Estimates for ideal, clean interfaces

a cubic ZrRh3(111)/hexagonal Pd2Si(0001) stack was studied in ML-predicted r²SCAN+rVV10, where its ideal work of separation (W_sep) equals 3.77 J m-2. Within ML-predicted r²SCAN+rVV10, a rhombohedral InSe(0001)/trigonal CaMg2Bi2(0001) stack is found to have an ideal work of separation (W_sep) of 0.32 J m-2. Within ML-predicted r²SCAN+rVV10, a cubic ScPt3(110)/cubic Cu(111) stack is found to have an ideal work of separation (W_sep) of 3.71 J m-2. a cubic Nb3Au(110)/cubic TiIr3(100) stack was studied in ML-predicted r²SCAN+rVV10, where its ideal work of separation (W_sep) equals 5.62 J m-2. Within ML-predicted r²SCAN+rVV10, Fm-3m Co2MnSi(111) on Fm-3m K2Te(111) (remark: this method failed a lab check: work of separation) is found to have an ideal work of separation (W_sep) of 0.83 J m-2. Within ML-predicted r²SCAN+rVV10, Y(0001) on B-ended MgB2(0001) (aluminium diboride structure) (remark: this method has passed no lab check, and failed one on pairs that react) is found to have a separation work of 5.03 J m-2. Within ML-predicted r²SCAN+rVV10, Cmcm ZrSi2(021) on Immm V3B4(001) is found to have an ideal work of separation (W_sep) of 4.19 J m-2. Within ML-predicted r²SCAN+rVV10, a hexagonal CuS(0001)/tetragonal CaMoO4(112) stack (remark: this method failed a lab check: work of separation) is found to have an ideal work of separation (W_sep) of 0.59 J m-2. Within ML-predicted r²SCAN+rVV10, Fm-3m Ag(110) on P63/mmc SrAgP(10-10) (remark: this method failed a lab check: work of separation) is found to have an ideal work of separation (W_sep) of 1.31 J m-2. a cubic Pb(110)/hexagonal AlN(10-10) stack was studied in ML-predicted r²SCAN+rVV10 (remark: this method failed a lab check: work of separation), where its ideal work of separation (W_sep) equals 1.06 J m-2. Within ML-predicted r²SCAN+rVV10, a rhombohedral Ba3P2O8(0001)/orthorhombic Ca2SnO4(010) stack is found to have an ideal work of separation (W_sep) of 0.83 J m-2. a tetragonal Mo3B2(110)/cubic Ir(111) stack was studied in ML-predicted r²SCAN+rVV10, where its ideal work of separation (W_sep) equals 5.79 J m-2.